ML estimates (not calculations)

Q: What does ML-r²SCAN+rVV10 give for hexagonal BaBe₄SnO₇ [P6₃mc, #186]?
A: The static permittivity is 11.

Q: What does ML-r²SCAN+U and HSE06 give for trigonal PaNbMoO₆ [P3̄1c, #163]?
A: The static permittivity is 24.

Task: estimate the ML-r²SCAN result for tetragonal CsTlSe [P4/nmm, #129].
Answer: static permittivity 14

Q: What does ML-r²SCAN give for triclinic Y₄Al₂SiGeN₂O₁₀ [P1̄, #2]?
A: The static permittivity is 16.

Task: estimate the ML-r²SCAN result for orthorhombic Li₂MgV₄Bi₂O₁₅ [P2₁2₁2, #18].
Answer: static permittivity 20

Task: estimate the ML-r²SCAN result for LiGaSiO4 [Pna21].
Answer: static permittivity 5.6

Q: What does ML-r²SCAN+U+rVV10 and HSE06 give for CsCaBr3 [P63cm]?
A: The static permittivity is 7.

Task: estimate the ML-r²SCAN and r²SCAN+rVV10 result for RbCl [Fm-3m].
Answer: static permittivity 4.5